Please note that all values here are machine-learned estimates of the indicated method's results, not actual calculations or measurements. Some random noise has been added.

[ML-estimated r2SCAN] The dopant segregation energy (best interface site relative to the semiconductor interior, negative if the interface is preferred) for a substitutional N atom at the buried interface of amorphous Tb2O3-covered Si(001) (remark: an idealized interface; a learned potential made the glass) is about -3.3 eV.
Applied to a single S atom replacing Si at the CoSi2/SiGe(001) interface (remark: an idealized interface), ML-estimated r2SCAN gives the solute segregation energy (energy with the dopant at its preferred interface site less that with it in the semiconductor) as -2.4 eV.
ML-estimated r2SCAN bulk-to-interface segregation energy for substitutional Zn at the interface that Si(001) forms with amorphous SnO2 (remark: an idealized interface; a learned potential made the glass): -1.32 eV.
The value we adopt for the ML-estimated r2SCAN dopant segregation energy of a substitutional Te atom at the boundary between Si(001) and a film of Nb (remark: an idealized interface) is -2.0 eV.
When one N atom in place of a host Si atom at the interface between Mo3Ge and Si(110) (remark: an idealized interface) is treated with ML-estimated r2SCAN, the segregation energy (negative when the best interface site is more stable than a site inside the semiconductor) is -1.8 eV.
[ML-estimated r2SCAN] The segregation energy per dopant atom for substitutional Sn on the Ge site in the interfacial region of Hf2Si (CuAl2 type)/Ge(001) (remark: an idealized interface) is -0.2 eV.
Property: best-site segregation energy; system: Te on a host lattice site at the Ge(111) face beneath a layer of Cr3Ge (remark: an idealized interface); ML-estimated r2SCAN value: -2.35 eV.
Note on the VGe2/SiGe(110) heterointerface hosting the Fe_i defect (remark: an idealized interface): minimum segregation energy (interface minus semiconductor interior, at the most favourable site) with ML-estimated r2SCAN is -2.2 eV.
Using ML-estimated r2SCAN, we find that the bulk-to-interface segregation energy for Sb on a host lattice site placed at the Mo-on-SiGe(110) interface (remark: an idealized interface) is -0.80 eV.
Within ML-estimated r2SCAN, the segregation energy (minimum dopant energy over interface sites minus its energy within the semiconductor) for a single Cr interstitial at the interface of ScNi2Ga on Si(001) (remark: an idealized interface) comes to about -1.9 eV.
The ML-estimated r2SCAN value of the segregation energy per dopant atom for a substitutional C atom at the buried interface of La5Si3-covered Ge(001) (remark: an idealized interface) is about -1.7 eV.
Result for vanadium at an interstitial site at an interface site in the NbO/Si(111) stack (remark: an idealized interface), ML-estimated r2SCAN level, dopant segregation energy: -1.4 eV.
Result for In substituting for Si at the interface of amorphous Si0.9Ge0.1O2 on Si(001) (remark: an idealized interface; a learned potential made the glass), ML-estimated r2SCAN level, dopant segregation energy (positive if the dopant prefers the semiconductor interior to every interface site): about -0.9 eV.
The dopant segregation energy obtained with ML-estimated r2SCAN for the Be_Si substitutional defect located at the Si(110)/TiN (rock salt) boundary (remark: an idealized interface) is -2.0 eV.
